# Predictions of a model fitted to DFT for possibly hypothetical materials (not simulated directly)

When Cu3O12Sc4Sr3 (space group I4/mcm, tetragonal) is calculated with ML-r2SCAN and HSE06, the static relative permittivity is 21. When CsRbSiTeSeS (space group C2/m) is calculated with ML-hybrid DFT (HSE06), the predicted E_g is 3.0 eV. We ran ML-hybrid DFT (HSE06) on Lu5As6TeO24 (space group R3) and found that its predicted E_g is 1.7 eV. When a (100)-oriented K2S5Zn2Zr surface (space group C2/m, monoclinic) is calculated with ML-r2SCAN+rVV10, the surface formation energy is 0.4 J/m^2. We ran ML-DFT (r2SCAN) on a (120)-oriented BaS4Zn3 surface (space group P2, monoclinic) and found that its ionization energy is 5.4 eV. When PdPt6Ta2 (space group C2/m, monoclinic) is calculated with ML-DFT (r2SCAN), the formation energy from the elements is -0.6 eV atom⁻¹. We ran ML-DFT (r2SCAN) on a largely disordered IrTi/HfSiO4 stack, interfacial oxygen 4.5 nm⁻² (remark: a learned potential made the glass; this method failed a lab check) and found that its WF_eff is 4.6 eV. We ran ML-r2SCAN+rVV10 on amorphous Ge35S14Se51 (remark: a learned potential made the glass) and found that its Young's modulus E is 19 GPa. When a Te monovacancy in AgBTe4Zn2 (space group I-42m, tetragonal) is calculated with ML-r2SCAN+rVV10 with HSE06 band edges (remark: further charges may be stable), the (0/−) charge transition level above the VBM is 1.1 eV. We ran ML-DFT (r2SCAN) on a (311)-oriented Co2PtTi surface (space group Fm-3m, cubic) and found that its work function is 4.2 eV. We ran ML-r2SCAN+rVV10 with HSE06 band edges on P2_1/m HfS3(001) with a P-6m2 WC(10-11) overlayer (remark: this method failed a lab check) and found that its electron barrier height is 0.2 eV. When Na2NiO4Ti (space group P2/c, monoclinic) is calculated with ML-r2SCAN+U, the m_e* is 4 m_e. We ran ML-DFT (r2SCAN) on PtZn3 (space group Cm, monoclinic) and found that its K_0 is 143 GPa. When Ag2F8Mg (space group P4/mcc, tetragonal) (temperature: 300) is calculated with ML-r2SCAN+rVV10, the lattice contribution to the thermal conductivity at 300 K (directional average, single isotope per element, r2SCAN + BTE) is 2.4 W/(m K). When single-layer antimonene in contact with Sn(101) is calculated with ML-r2SCAN+rVV10, the W_ad (unrelaxed) is 0.4 J/m^2. When single-layer SnSe2 in contact with Ru(10-11) is calculated with ML-r2SCAN+rVV10, the W_ad (unrelaxed) is 6.0 J/m^2. We ran ML-r2SCAN with HSE06 band edges on Sm substituting for Ga in Ga5O12Y3 garnet (remark: further charges may be stable; 4f levels left out) and found that its (+/0) charge transition level above the VBM is 0.8 eV. We ran ML-r2SCAN with HSE06's shift on a-Si0.68Nb0.32O1.013N0.764 (remark: a learned potential made the glass; this method failed a lab check) and found that its predicted Tauc gap is 3.4 eV. When β-In0.25Ga1.75O3/β-Al0.75In0.5Ga0.75O3 on β-Al0.25Ga1.75O3(−201) is calculated with an ML model of a dielectric-dependent hybrid with spin–orbit coupling (remark: this method failed a lab check), the band offset CBM(β-Al0.75In0.5Ga0.75O3) − CBM(β-In0.25Ga1.75O3) is 0.2 eV. When H3La2Li3O14Ti4 (space group P1, triclinic) is calculated with ML-hybrid DFT (HSE06), the clamped-ion dielectric permittivity ε(∞) is 4.0. When GaAs0.4375Sb0.5625/In0.4375Ga0.5625As0.75Sb0.25 on In0.75Al0.25As(001) is calculated with ML-HSE06 with spin–orbit coupling (remark: this method failed a lab check), the band offset CBM(In0.4375Ga0.5625As0.75Sb0.25) − CBM(GaAs0.4375Sb0.5625) is -0.3 eV. We ran ML-hybrid DFT (HSE06) on an As monovacancy in AsGe2P3Zn2 (space group C2, monoclinic) (remark: further charges may be stable) and found that its (0/−) charge transition level above the VBM is 0.7 eV. We ran ML-hybrid DFT (HSE06) on MoO4Pt (space group P2_1/c, monoclinic) and found that its clamped-ion dielectric permittivity ε(∞) is 8. When amorphous As48Sb52 is calculated with an ML model of a learned potential, the density ρ is 5.6 g/cm³.